Machine-learning estimates, not calculations

Q: What does ML-estimated DFT-r2SCAN give for Hf interstitial migration in α-quartz silica in #154 (q = 0)?
A: The migration barrier is 1.52 eV.

Task: estimate the estimated DFT-r2SCAN result for P interstitial migration in ordered ferroelectric HZO in #7 (q = +1).
Answer: migration barrier 1.04 eV

Q: What does ML-predicted DFT-HSE06 give for a pair made of a H interstitial and a Hf-for-Ga substitution (Hᵢ–Hf_Ga) in gallium nitride (GaN) (remark: shallow levels aren't counted)?
A: The (0/+2) CTL above the VBM is 2.1 eV.

Q: What does estimated DFT-HSE06 give for a pair made of a N interstitial and a H interstitial (Nᵢ–Hᵢ) in 2H-tungsten diselenide in #194?
A: The association energy for neutral defects (positive means attraction) is 2.04 eV.

Task: estimate the ML-estimated DFT-HSE06 result for a pair made of a Cu interstitial and Be at a substitutional site (Cuᵢ–Be_C) in cubic diamond (carbon) (remark: shallow levels aren't counted).
Answer: (0/+1) CTL above the VBM 0.56 eV

Task: estimate the ML-DFT-r2SCAN result for migration of the K_Ni–Va_Ni pair in fluorite-type nickel disilicide in #225.
Answer: migration barrier 3.43 eV

Task: estimate the surrogate DFT-HSE06 result for a pair made of a Cu interstitial and a Ca-for-Zr substitution (Cuᵢ–Ca_Zr) in monoclinic zirconia in #14.
Answer: association energy for Ca_Zr (q = -2) + Cuᵢ (q = +2) ⇌ (Ca_Zr-Cuᵢ) (q = 0) (positive means attraction) 1.2 eV

Task: estimate the ML-predicted DFT-HSE06 result for a pair made of a P-for-In substitution and a Ca-for-In substitution (P_In–Ca_In) in cubic indium oxide.
Answer: association energy for neutral defects (positive means attraction) 3.07 eV